Au2Ta4N3 [P63/mmc] by ML-r2SCAN meta-GGA → room-temperature resistivity 42.7 uOhm cm
Ag2Zn7 [Cmcm] by ML-r2SCAN meta-GGA → room-temperature resistivity 7.9 uOhm cm
Al4FeMn3 [P4/mmm] by ML-DFT (PBEsol) → room-temperature resistivity 23.1 uOhm cm
InCa2Tm [Fm-3m] by ML-r2SCAN meta-GGA → room-temperature resistivity 54 uOhm cm
Co3Mg3Sc2 [P4/mmm] by ML-r2SCAN meta-GGA → room-temperature resistivity 16.7 uOhm cm
Au2YSi2 [I4/mmm] by ML-r2SCAN meta-GGA → room-temperature resistivity 17.5 uOhm cm
CoIn6CaK3 [Cmcm] by ML-DFT (PBEsol) → room-temperature resistivity 82 uOhm cm
NiDySi2 [Cmcm] by ML-r2SCAN meta-GGA → room-temperature resistivity 17.8 uOhm cm
Nb3Zr13N16 [Pm-3m] by ML-DFT (PBEsol) → room-temperature resistivity 25.5 uOhm cm
FeIn3 [P42/mnm] by ML-r2SCAN meta-GGA → room-temperature resistivity 82 uOhm cm
GaZnCa6As4 [P-4m2] by ML-PBEsol + spin-orbit coupling → room-temperature resistivity 77 uOhm cm
Ca2Ga7InP3 [I-4m2] by ML-r2SCAN meta-GGA → room-temperature resistivity 40.8 uOhm cm
Hf3B4 [Immm] by ML-PBEsol + spin-orbit coupling → room-temperature resistivity 14.3 uOhm cm
GaMnAl2 [I4/mmm] by ML-DFT (PBEsol) → room-temperature resistivity 31.5 uOhm cm
Hf5Sb3N [P63/mcm] by ML-PBEsol + spin-orbit coupling → room-temperature resistivity 116 uOhm cm
PdBi2 [P31m] by ML-r2SCAN meta-GGA → room-temperature resistivity 50 uOhm cm